Estimates, from a fitted model

For each compound: ML-estimated band gap [electron volts]; ML-estimated enthalpy of formation [eV/atom]
EuBr3 is 2.4 -2.0
SnBi2.73Sb1.27Te7 is 0.22 -0.21
TaAg2I3O11 is 3.1 -0.8
Cs2AgAs is 1.3 -0.45
Cu1.72Zn1.16Ba0.0495Sn0.9405Se4 is 1.1 -0.53
Rh0.2881Ga0.3819S2 is 1.8 -0.53
Pbca ZnH3NO5 is 4.5 -0.9
Cr0.99Bi0.01VO4 is 2.6 -2.4
Ti0.06Bi1.94Se3 is 0.50 -0.32
N40H24S1.8Cl0.2 is 3.2 0.25
V3P2O9 is 1.1 -2.6
In4SnS7 is 2.0 -0.67
Cd0.99In0.01S is 2.5 -0.77
Al4.85Ga0.15C3N is 2.2 -0.52
Rb3SbSe2.96S0.04 is 2.2 -1.1
BaCa2PdO5 is 1.9 -2.4